Rough figures, taken from calculations and perturbed at random.

For an O–O defect pair (Oᵢ–Oᵢ) in 4H-SiC (No. 186) (remark: O_i–O_i(+2) can rearrange into a lower defect), the approximate hybrid DFT (HSE06) metastable (2+/+) level's depth below the conduction band minimum is 2.97 eV.
If you need the (-/2-) level's depth below the conduction band minimum for Ga on Si's site next to N on O's site in alpha-quartz SiO2 (P3221), approximate hybrid DFT (HSE06) gives 2.60 eV.
The partitioning energy (bulk Ge minus bulk Si) that approximate hybrid DFT (HSE06) assigns to interstitial lithium at the interface of germanium grown on (110)-oriented silicon (1.59×10¹⁴ per cm²) is -0.08 eV.
Based on approximate hybrid DFT (HSE06), the binding energy for neutral pair from neutral constituents (> 0 is attractive) for a F–Al defect pair (Fᵢ–Al_Zn) in InGaZnO₄ (No. 10, an ordered alloy) (remark: F_i can rearrange into a lower defect) is estimated at 2.77 eV.
